Surrogate-model predictions

Mo2N(101) on a TiRu(110) substrate / surrogate r2SCAN+rVV10 / W_sep: 4.66 J/m2
Pnnm Pd2B(110) on Pnnm Ti2Se(110) / surrogate r2SCAN+rVV10 / W_sep: 3.09 J/m2
Nd(0001) on a Bi(0001) substrate / surrogate r2SCAN+rVV10 / W_sep: 1.62 J/m2
SiC(110) [F-43m] on a TiO2(101) [I41/amd] substrate / surrogate r2SCAN+rVV10 / W_sep: 1.74 J/m2
YSi(001) on a PdGe(101) substrate / surrogate r2SCAN+rVV10 / W_sep: 2.12 J/m2
NbAs(001) on a LaMg(111) substrate / surrogate r2SCAN+rVV10 / W_sep: 3.05 J/m2
Cmcm Fe3Al2Si4(010) on Fd-3m Ge(110) / surrogate r2SCAN+rVV10 (remark: this method failed a lab check: work of separation) / W_sep: 2.58 J/m2
ZrCoBi(100) on a LuNiSb(100) substrate / surrogate r2SCAN+rVV10 / W_sep: 2.61 J/m2
ThIr5(10-10) on a CaCd2As2(10-11) substrate / surrogate r2SCAN+rVV10 (remark: this method failed a lab check: work of separation) / W_sep: 2.18 J/m2
Ni(001) on a Sn-ended CaSnO3(010) substrate / surrogate r2SCAN+rVV10 (remark: this method failed a lab check: a work of adhesion's change between two substrates) / W_sep: 2.36 J/m2
P63/mmc Sr(10-10) on Pnma Ni2Si(101) / surrogate r2SCAN+rVV10 / W_sep: 2.25 J/m2
P-6m2 ZrTe(10-11) on Pnnm FeAs2(010) / surrogate r2SCAN+rVV10 (remark: this method failed a lab check: work of separation) / W_sep: 2.31 J/m2
HfGe2(001) on a ZrGe2(001) substrate / surrogate r2SCAN+rVV10 / W_sep: 2.98 J/m2
Cmce Ga(111) on F-43m AlSb(110) / surrogate r2SCAN+rVV10 (remark: this method failed a lab check: work of separation) / W_sep: 1.06 J/m2
Ac(100) on a GaAs(100) substrate / surrogate r2SCAN+rVV10 (remark: this method failed a lab check: work of separation) / W_sep: 2.71 J/m2
IrO2(101) on a ZrB2(11-20) substrate / surrogate r2SCAN+rVV10 / W_sep: 4.14 J/m2
Cu2SnTe3(010) on a β-W(100) substrate / surrogate r2SCAN+rVV10 / W_sep: 2.5 J/m2
cubic TaN(100) on a WB(001) substrate / surrogate r2SCAN+rVV10 / W_sep: 4.49 J/m2
BaNb4O6(001) on a Ta2Se(001) substrate / surrogate r2SCAN+rVV10 / W_sep: 0.73 J/m2
ZnCl2(110) on a XeF2(101) substrate / surrogate r2SCAN+rVV10 / W_sep: 0.23 J/m2
F-43m InP(100) on P-4m2 InGaP2(100) [zincblende (110)] / surrogate r2SCAN+rVV10 / W_sep: 1.54 J/m2
Mg(0001) on a Ni3Si(111) substrate / surrogate r2SCAN+rVV10 / W_sep: 2.65 J/m2
Yb(100) on a Sc4C3(100) substrate / surrogate r2SCAN+rVV10 (remark: this method failed a lab check: work of separation) / W_sep: 1.85 J/m2
W2C(101) on a SnSe(100) [Pnma] substrate / surrogate r2SCAN+rVV10 (remark: this method failed a lab check: work of separation) / W_sep: 2.02 J/m2